Task: estimate the ML-DFT-r2SCAN result for the (102) face of tetragonal ScPd12Bi3 intermetallic in #123.
Answer: work function Φ 4.41 eV

Q: What does ML-r²SCAN with HSE06's shift give for amorphous bismuth niobium oxide (Nb/(Bi+Nb) = 0.31) (remark: a learned potential made the glass; this method failed a lab check)?
A: The estimated band gap energy by the Tauc method is 3.52 eV.

Task: estimate the ML-r²SCAN+rVV10 result for monoclinic Ba2SbO2SI (110) in #11.
Answer: ionization potential 5.00 eV

Task: estimate the ML-DFT-r2SCAN result for low-temperature Li3AsO4.
Answer: K_0 73 GPa

Task: estimate the ML-HSE06+SOC result for the Si/SiGe (21.875% Ge) heterojunction, (110) orientation, at the in-plane lattice constant of Ge (remark: this method failed a lab check).
Answer: conduction band offset E_c(Si0.78125Ge0.21875) − E_c(Si) 0.12 eV

Task: estimate the ML-DFT-r2SCAN result for amorphous SiO2/HfO2 with a mixed-oxide dipole layer (75% Li, 25% Pb) (remark: a learned potential made the glass; this method failed a lab check; the HfO2 is largely crystalline).
Answer: V_t shift -0.993 V

Task: estimate the ML model of a dielectric-dependent hybrid+SOC result for the YInO3/NaSbO3 heterojunction, (001) orientation, at the in-plane lattice constant of AgNbO3 (remark: this method failed a lab check).
Answer: valence band offset E_v(YInO3) − E_v(NaSbO3) 0.92 eV

Task: estimate the ML-r²SCAN+rVV10 result for Sr6Np2Se4Br11Cl5 in C2/m.
Answer: hole effective mass 11.5 m₀

Task: estimate the ML-r²SCAN with HSE06 band edges result for the TaB2/AlGaN2(000-1) interface (remark: this method failed a lab check).
Answer: n-type barrier height 1.84 eV

Task: estimate the ML-DFT-HSE06 result for triclinic C18H14ClNO4 in #2.
Answer: high-frequency dielectric constant 2.97

Task: estimate the ML-r²SCAN+rVV10 result for a bilayer of ZnSeO3(H2O) (remark: this method failed a lab check).
Answer: W_sep 0.267 J/m²

Q: What does ML-DFT-r2SCAN give for tetragonal calcium iridium lead oxide (Ca2Ir2PbO8) in #123?
A: The ħω_p is 2.03 eV.